Estimates from a network trained on simulations for materials that may not exist (not first-principles results)

We ran ML-r2SCAN on amorphous ZrO2 with an Y3Zn metal gate, with 7 interfacial O atoms per nm² (remark: a learned potential made the glass) and found that its work of separation W_sep without relaxation is 4.17 J/m^2.
We ran ML-r2SCAN on amorphous ZrO2 with a crystalline Cd3Ni metal gate (remark: a learned potential made the glass) and found that its work of separation W_sep without relaxation is 0.66 J/m^2.
We ran ML-r2SCAN on amorphous HfSiO4 with a crystalline Ti3Mg metal gate (remark: a learned potential made the glass) and found that its work of separation W_sep without relaxation is 3.03 J/m^2.
When amorphous ZrO2 with a Lu3Ti metal gate is calculated with ML-r2SCAN (remark: a learned potential made the glass), the work of separation W_sep without relaxation is 4.90 J/m^2.
We ran ML-r2SCAN on amorphous ZrO2 with a largely disordered AlBa metal gate, with 7 interfacial O atoms per nm² (remark: a learned potential made the glass) and found that its work of separation W_sep without relaxation is 3.00 J/m^2.
When largely disordered HfPt on amorphous HfO2 with 7 O/nm² between them is calculated with ML-r2SCAN (remark: a learned potential made the glass), the work of separation W_sep without relaxation is 4.17 J/m^2.
We ran ML-r2SCAN on amorphous HfSiO4 with a crystalline Nb3Mo metal gate, with 2 interfacial O atoms per nm² (remark: a learned potential made the glass) and found that its work of separation W_sep without relaxation is 1.90 J/m^2.
When amorphous Al2O3 with a Be3Sb metal gate, with 2 interfacial O atoms per nm² is calculated with ML-r2SCAN (remark: a learned potential made the glass), the work of separation W_sep without relaxation is 2.37 J/m^2.
We ran ML-r2SCAN on amorphous HfSiO4 with an AuHf metal gate (remark: a learned potential made the glass) and found that its work of separation W_sep without relaxation is 2.06 J/m^2.
When Be3Au on amorphous Al2O3 is calculated with ML-r2SCAN (remark: a learned potential made the glass), the work of separation W_sep without relaxation is 2.63 J/m^2.
When amorphous Al2O3 with an Ag3Sb metal gate is calculated with ML-r2SCAN (remark: a learned potential made the glass), the work of separation W_sep without relaxation is 0.39 J/m^2.
When amorphous ZrO2 with a Cu3Hf metal gate is calculated with ML-r2SCAN (remark: a learned potential made the glass), the work of separation W_sep without relaxation is 2.49 J/m^2.
When amorphous SiO2 with a crystalline Ta3V metal gate is calculated with ML-r2SCAN (remark: a learned potential made the glass), the work of separation W_sep without relaxation is 2.64 J/m^2.
When amorphous HfO2 with a Sb3Sn metal gate is calculated with ML-r2SCAN (remark: a learned potential made the glass), the work of separation W_sep without relaxation is 0.32 J/m^2.
We ran ML-r2SCAN on amorphous HfSiO4 with a Hf3Pt metal gate (remark: a learned potential made the glass) and found that its work of separation W_sep without relaxation is 2.88 J/m^2.
When amorphous Al2O3 with a crystalline Zr3Mo metal gate, with 2 interfacial O atoms per nm² is calculated with ML-r2SCAN (remark: a learned potential made the glass), the work of separation W_sep without relaxation is 3.29 J/m^2.
We ran ML-r2SCAN on Co3Hf on amorphous ZrO2 with 7 O/nm² between them (remark: a learned potential made the glass) and found that its work of separation W_sep without relaxation is 3.56 J/m^2.
When amorphous HfSiO4 with a TaSb metal gate is calculated with ML-r2SCAN (remark: a learned potential made the glass), the work of separation W_sep without relaxation is 0.17 J/m^2.
When amorphous HfSiO4 with a largely disordered Ni3Hf metal gate, with 2 interfacial O atoms per nm² is calculated with ML-r2SCAN (remark: a learned potential made the glass), the work of separation W_sep without relaxation is 2.63 J/m^2.
We ran ML-r2SCAN on amorphous ZrO2 with an IrY metal gate (remark: a learned potential made the glass) and found that its work of separation W_sep without relaxation is 3.56 J/m^2.
We ran ML-r2SCAN on crystalline Ti3Mo on amorphous ZrO2 with 4.5 O/nm² between them (remark: a learned potential made the glass) and found that its work of separation W_sep without relaxation is 3.94 J/m^2.
When amorphous Al2O3 with a crystalline NbZrN2 metal gate is calculated with ML-r2SCAN (remark: a learned potential made the glass), the work of separation W_sep without relaxation is 1.16 J/m^2.
We ran ML-r2SCAN on amorphous HfO2 with a crystalline Tl metal gate (remark: a learned potential made the glass) and found that its work of separation W_sep without relaxation is 0.26 J/m^2.
We ran ML-r2SCAN on amorphous SiO2 with a crystalline NbTiN2 metal gate (remark: a learned potential made the glass) and found that its work of separation W_sep without relaxation is 0.79 J/m^2.
We ran ML-r2SCAN on BaLa on amorphous Al2O3 with 2 O/nm² between them (remark: a learned potential made the glass) and found that its work of separation W_sep without relaxation is 2.70 J/m^2.
When amorphous SiO2 with a GaCd metal gate is calculated with ML-r2SCAN (remark: a learned potential made the glass), the work of separation W_sep without relaxation is 0.12 J/m^2.
We ran ML-r2SCAN on amorphous SiO2 with a Bi3Fe metal gate (remark: a learned potential made the glass) and found that its work of separation W_sep without relaxation is 0.04 J/m^2.
When amorphous Al2O3 with a Ca3Mo metal gate is calculated with ML-r2SCAN (remark: a learned potential made the glass), the work of separation W_sep without relaxation is 2.80 J/m^2.
When amorphous HfO2 with a crystalline ScRu metal gate, with 7 interfacial O atoms per nm² is calculated with ML-r2SCAN (remark: a learned potential made the glass), the work of separation W_sep without relaxation is 3.99 J/m^2.
We ran ML-r2SCAN on amorphous ZrO2 with a Fe3Al metal gate (remark: a learned potential made the glass) and found that its work of separation W_sep without relaxation is 2.31 J/m^2.
When amorphous ZrO2 with an Al3Sn metal gate is calculated with ML-r2SCAN (remark: a learned potential made the glass), the work of separation W_sep without relaxation is 1.81 J/m^2.
When Ta3Ru on amorphous HfSiO4 with 4.5 O/nm² between them is calculated with ML-r2SCAN (remark: a learned potential made the glass), the work of separation W_sep without relaxation is 1.92 J/m^2.